Machine-learning estimates, not calculations

{"compound": "Si-I", "system": "O in an interstitial position adjacent to vanadium at a substitutional site", "method": "estimated HSE06 hybrid DFT", "binding energy of the complex (positive = bound) for vanadium_{Si}^{1-} + O_{i}^{0} -> (vanadium_{Si}–O_{i})^{1-} [eV]": 0.38}
{"compound": "anatase TiO2", "space_group": "I41/amd", "system": "diffusion of O-site Br via O vacancies, singly positive", "method": "estimated r2SCAN meta-GGA", "migration barrier [eV]": 2.69}
{"compound": "zinc-blende SiGe", "space_group": "F-43m", "system": "Na on Ge's site next to P on Si's site, an ordered alloy", "method": "ML-predicted HSE06 hybrid DFT", "binding energy of the complex (positive = bound) for Na_{Ge}^{1-} + P_{Si}^{1+} -> (Na_{Ge}–P_{Si})^{0} [eV]": 1.25}
{"compound": "monoclinic HfO2", "space_group": "P21/c", "system": "S on O's site next to interstitial C", "method": "estimated HSE06 hybrid DFT", "binding energy of the complex (positive = bound) for S_{O}^{0} + C_{i}^{0} -> (S_{O}–C_{i})^{0} [eV]": 0.96}
{"compound": "HfZrO4", "space_group": "Pc", "system": "interstitial Fe next to interstitial O, an ordered alloy", "method": "ML-estimated HSE06 hybrid DFT", "remark": "shallow levels aren't counted", "transition level ε(2+/1+) measured from the VBM [eV]": 1.83}
{"compound": "C54 TiSi2", "space_group": "Fddd", "system": "diffusion of Si-site Ta via Si vacancies", "method": "surrogate r2SCAN meta-GGA", "migration barrier [eV]": 1.66}
{"compound": "β-Ga2O3", "space_group": "C2/m", "system": "diffusion of Ga-site La via Ga vacancies, triply negative", "method": "estimated HSE06 hybrid DFT", "migration barrier [eV]": 2.32}
{"compound": "sinoite (Si2N2O)", "system": "Mn in an interstitial position adjacent to Li incorporated on the Si sublattice", "method": "ML-HSE06 hybrid DFT", "remark": "shallow levels aren't counted", "transition level ε(2+/1+) measured down from the CBM [eV]": 5.75}
{"compound": "baddeleyite (ZrO2)", "system": "Be in an interstitial position adjacent to W incorporated on the Zr sublattice", "method": "ML-HSE06 hybrid DFT", "remark": "shallow levels aren't counted", "transition level ε(1-/2-) measured from the VBM [eV]": 4.93}
{"compound": "C", "space_group": "Fd-3m", "system": "In on C's site next to interstitial H", "method": "surrogate HSE06 hybrid DFT", "remark": "shallow levels aren't counted", "transition level ε(0/1-) measured from the VBM [eV]": 4.58}
{"compound": "4H-SiC", "system": "Fe in an interstitial position adjacent to Ru incorporated on the Si sublattice", "method": "estimated HSE06 hybrid DFT", "binding energy of the complex (positive = bound) for n-type limit, EF = Ec [eV]": 0.97}
{"compound": "α-GaN", "system": "Cu in an interstitial position adjacent to As incorporated on the N sublattice", "method": "surrogate HSE06 hybrid DFT", "binding energy of the complex (positive = bound) for neutral pair from neutral constituents [eV]": 0.33}
{"compound": "zinc-blende InP", "space_group": "F-43m", "system": "Se incorporated on the P sublattice adjacent to Ga incorporated on the In sublattice", "method": "ML-estimated HSE06 hybrid DFT", "binding energy of the complex (positive = bound) for p-type limit, EF = Ev [eV]": -0.01}
{"compound": "cubic Sc2O3", "system": "Re incorporated on the Sc sublattice adjacent to Ge incorporated on the Sc sublattice", "method": "ML-predicted HSE06 hybrid DFT", "binding energy of the complex (positive = bound) for n-type limit, EF = Ec [eV]": -0.02}
{"compound": "bixbyite In2O3", "space_group": "Ia-3", "system": "La incorporated on the In sublattice adjacent to La incorporated on the In sublattice", "method": "estimated HSE06 hybrid DFT", "binding energy of the complex (positive = bound) for EF = Ev + Eg/2 [eV]": 0.03}
{"compound": "CuAu-I ordered InGaAs2", "space_group": "P-4m2", "system": "Ni incorporated on the Ga sublattice adjacent to Li incorporated on the Ga sublattice, an ordered alloy", "method": "ML-estimated HSE06 hybrid DFT", "remark": "shallow levels aren't counted", "transition level ε(2-/3-) measured from the VBM [eV]": 0.56}
{"compound": "α-quartz SiO2", "space_group": "P3221", "system": "Ba on Si's site next to P on Si's site", "method": "surrogate HSE06 hybrid DFT", "remark": "shallow levels aren't counted", "transition level ε(2+/1+) measured from the VBM [eV]": 0.64}
{"compound": "2H-AlN", "system": "N interstitial adjacent to Zn incorporated on the Al sublattice", "method": "estimated HSE06 hybrid DFT", "remark": "shallow levels aren't counted", "transition level ε(2-/4-) measured from the VBM [eV]": 5.42}
{"compound": "wurtzite ZnO", "space_group": "P63mc", "system": "Sn hopping between interstitial positions, net charge 0", "method": "surrogate r2SCAN meta-GGA", "migration barrier [eV]": 0.89}
{"compound": "beta-Si3N4", "system": "Ca incorporated on the Si sublattice adjacent to Al incorporated on the Si sublattice", "method": "ML-predicted HSE06 hybrid DFT", "remark": "shallow levels aren't counted", "transition level ε(1-/2-) measured from the VBM [eV]": 1.85}
{"compound": "ZnSe", "space_group": "F-43m", "system": "Ga migration by the interstitial mechanism, zinc-blende, charge +3", "method": "estimated r2SCAN meta-GGA", "migration barrier [eV]": 1.2}
{"compound": "zinc-blende GaAs", "system": "Li incorporated on the Ga sublattice adjacent to B incorporated on the Ga sublattice", "method": "ML-HSE06 hybrid DFT", "binding energy of the complex (positive = bound) for neutral pair from neutral constituents [eV]": 0.14}
{"compound": "zinc-blende BAs", "space_group": "F-43m", "system": "diffusion of B-site Na via B vacancies, singly positive", "method": "ML-estimated HSE06 hybrid DFT", "migration barrier [eV]": 3.71}
{"compound": "C-type Y2O3", "system": "H in an interstitial position adjacent to C incorporated on the O sublattice", "method": "surrogate HSE06 hybrid DFT", "binding energy of the complex (positive = bound) for C_{O}^{0} + H_{i}^{1+} -> (C_{O}–H_{i})^{1+} [eV]": 1.86}
{"compound": "hexagonal La2O3", "system": "Nb incorporated on the La sublattice adjacent to C incorporated on the La sublattice", "method": "ML-HSE06 hybrid DFT", "remark": "shallow levels aren't counted", "transition level ε(1+/1-) measured from the VBM [eV]": 3.89}
{"compound": "rutile SnO2", "space_group": "P42/mnm", "system": "Si incorporated on the Sn sublattice adjacent to Mg incorporated on the Sn sublattice", "method": "estimated HSE06 hybrid DFT", "binding energy of the complex (positive = bound) for Mg_{Sn}^{1-} + Si_{Sn}^{0} -> (Mg_{Sn}–Si_{Sn})^{1-} [eV]": 0.71}
{"compound": "theta-Al2O3", "system": "vanadium in an interstitial position adjacent to N incorporated on the O sublattice", "method": "ML-estimated HSE06 hybrid DFT", "remark": "shallow levels aren't counted", "transition level ε(2+/1+) measured from the VBM [eV]": 1.12}
{"compound": "h-BN", "system": "K in an interstitial position adjacent to Si incorporated on the N sublattice", "method": "ML-estimated HSE06 hybrid DFT", "binding energy of the complex (positive = bound) for neutral pair from neutral constituents [eV]": 4.35}
{"compound": "tungstenite (WS2)", "space_group": "P63/mmc", "system": "S interstitial adjacent to Y incorporated on the W sublattice", "method": "ML-HSE06 hybrid DFT", "binding energy of the complex (positive = bound) for Y_{W}^{0} + S_{i}^{0} + h⁺ -> (Y_{W}–S_{i})^{1+} [eV]": 0.91}
{"compound": "hafnon (HfSiO4)", "system": "La incorporated on the Hf sublattice adjacent to Cl incorporated on the O sublattice", "method": "ML-HSE06 hybrid DFT", "binding energy of the complex (positive = bound) for neutral pair from neutral constituents [eV]": 6.54}
{"compound": "zinc-blende GaSb", "space_group": "F-43m", "system": "diffusion of Ga-site Ca via Ga vacancies, doubly positive", "method": "ML-predicted r2SCAN meta-GGA", "migration barrier [eV]": 1.8}
{"compound": "zinc-blende ZnTe", "space_group": "F-43m", "system": "As hopping between interstitial positions, doubly positive", "method": "estimated HSE06 hybrid DFT", "migration barrier [eV]": 0.69}